Machine-learning estimates, not calculations

[ML-HSE06] wurtzite ZnO, one N atom in an interstitial position next to substitutional Sb on the Zn site: reaction energy gain for Sb_Zn(+2) + N_i(0) → Sb_Zn–N_i(+2) = 1.67 eV